- Ta<sub>4</sub>GaP (space group P4/mcc): ML-r²SCAN+rVV10 elastic shear modulus 124 GPa